Machine-learning estimates, not calculations

[surrogate HSE06] wurtzite ZnO [P63mc], Ta on Zn's site next to interstitial Cu: E_bind for Fermi energy at the conduction band edge (positive if bound) = -0.18 eV
[ML-HSE06] InGaZnO4 [P2/m], Al(In)-S(O) complex, ordered alloy: E_bind for Al(In)^0 + S(O)^0 ⇌ (Al(In)–S(O))^0 (positive if bound) = 0.2 eV
[ML-estimated HSE06] 2H-WSe2, Mo(W)-Si(W) complex: E_bind for neutral pair from neutral constituents (positive if bound) = -0.15 eV
[ML-estimated HSE06] monoclinic ZrO2, W(Zr)-F(i) complex: E_bind for W(Zr)^0 + F(i)^-1 ⇌ (W(Zr)–F(i))^-1 (positive if bound) = 0.09 eV
[ML-estimated HSE06] C [Fd-3m], N(C)-F(i) complex: E_bind for N(C)^0 + F(i)^-1 ⇌ (N(C)–F(i))^-1 (positive if bound) = 1.06 eV
[ML-HSE06] wurtzite GaN, Y(Ga)-C(i) complex: E_bind for Y(Ga)^0 + C(i)^0 ⇌ (Y(Ga)–C(i))^0 (positive if bound) = 0.39 eV
[estimated HSE06] monoclinic HfO2 [P21/c], Nb on Hf's site next to P on O's site: E_bind for Fermi energy at the conduction band edge (positive if bound) = 0.24 eV
[surrogate HSE06] α-Al2O3 [R-3c], As(O)-Mo(Al) complex: E_bind for Fermi energy at mid-gap (positive if bound) = 1.84 eV
[ML-HSE06] diamond cubic Si [Fd-3m], In on Si's site next to Pd on Si's site: E_bind for In(Si)^-1 + Pd(Si)^+1 ⇌ (In(Si)–Pd(Si))^0 (positive if bound) = 0.99 eV
[surrogate HSE06] cubic Y2O3, Si(O)-K(i) complex: E_bind for neutral pair from neutral constituents (positive if bound) = 2.67 eV
[surrogate HSE06] monoclinic Ga2O3, Cl(O)-Y(Ga) complex: E_bind for neutral pair from neutral constituents (positive if bound) = -0.15 eV
[ML-estimated HSE06] Ge-I, As(Ge)-Pt(Ge) complex: E_bind for As(Ge)^+1 + Pt(Ge)^-1 ⇌ (As(Ge)–Pt(Ge))^0 (positive if bound) = 0.59 eV
[ML-estimated HSE06] bixbyite In2O3 [Ia-3], B(In)-B(In) complex: E_bind for Fermi level at the host's own trapped hole's level (positive if bound) = 0.56 eV
[ML-predicted HSE06] 2H-WS2 [P6_3/mmc], Nb(W)-Ni(W) complex: E_bind for Fermi energy at mid-gap (positive if bound) = -0.29 eV
[estimated HSE06] rhombohedral perovskite LaAlO3, B(La)-H(i) complex: E_bind for Fermi energy at the conduction band edge (positive if bound) = 1.7 eV
[ML-HSE06] zinc-blende Si0.5Ge0.5, Sb(Si)-Y(Ge) complex, ordered alloy: E_bind for Sb(Si)^+1 + Y(Ge)^-1 ⇌ (Sb(Si)–Y(Ge))^0 (positive if bound) = 0.6 eV
[ML-estimated HSE06] low quartz (SiO2), F(i)-O(i) complex: E_bind for neutral pair from neutral constituents (positive if bound) = 1.91 eV
[estimated HSE06] zircon-type ZrSiO4, K(Zr)-Sn(Si) complex: E_bind for K(Zr)^+2 + Sn(Si)^0 ⇌ (K(Zr)–Sn(Si))^+2 (positive if bound) = 0.19 eV
[ML-predicted HSE06] wurtzite AlN, B(Al)-La(Al) complex: E_bind for B(Al)^0 + La(Al)^0 + e⁻ ⇌ (B(Al)–La(Al))^-1 (positive if bound) = 0.67 eV
[ML-predicted HSE06] rutile TiO2, S(O)-Si(Ti) complex: E_bind for Fermi level at the host's own trapped hole's level (positive if bound) = 0.87 eV
[ML-predicted HSE06] hexagonal La2O3, Hf(La)-S(O) complex: E_bind for neutral pair from neutral constituents (positive if bound) = 0.66 eV
[surrogate HSE06] romarchite (SnO), Cl(O)-V(Sn) complex: E_bind for Cl(O)^+1 + V(Sn)^-2 ⇌ (Cl(O)–V(Sn))^-1 (positive if bound) = 1.33 eV
[estimated HSE06] sphalerite ZnSe, Ba(Zn)-Zr(Zn) complex: E_bind for Ba(Zn)^0 + Zr(Zn)^+1 ⇌ (Ba(Zn)–Zr(Zn))^+1 (positive if bound) = 0.08 eV
[ML-HSE06] cubic BAs [F-43m], interstitial Be next to interstitial H: E_bind for neutral pair from neutral constituents (positive if bound) = 0.7 eV